Estimated by a model fitted to DFT

Fe(110)–β-YF3-structured YF3(001) interface; estimated r2SCAN+rVV10 (remark: this method failed a lab check: a work of adhesion's change between two substrates); work of separation 0.92 J/m²